Predictions of a model fitted to DFT for known or invented materials

According to an ML model of a dielectric-dependent hybrid with spin–orbit coupling, Ba0.5Pb0.5Hf0.75Ti0.25O3/BaTiO3 on Sr0.5Ca0.5SnO3(001) (remark: this method failed a lab check) has a valence band discontinuity ΔEv (positive if higher in Ba0.5Pb0.5Hf0.75Ti0.25O3) of 0.4 eV.

According to an ML model of a dielectric-dependent hybrid with spin–orbit coupling, the interface of BaTiO3 with SrHfO3 (substrate: SrTiO3(001)) (remark: this method failed a lab check) has a valence band discontinuity ΔEv (positive if higher in BaTiO3) of 0.8 eV.

At the ML model of a dielectric-dependent hybrid with spin–orbit coupling level, the interface of BaSn0.5Ti0.5O3 with PbZr0.75Sn0.25O3 (substrate: PrScO3(001)) (remark: this method failed a lab check) shows a valence band discontinuity ΔEv (positive if higher in BaSn0.5Ti0.5O3) of -1.0 eV.

According to an ML model of a dielectric-dependent hybrid with spin–orbit coupling, the interface of PbSnO3 with YInO3 (substrate: SrZrO3(001)) (remark: this method failed a lab check) has a valence band discontinuity ΔEv (positive if higher in PbSnO3) of 0.5 eV.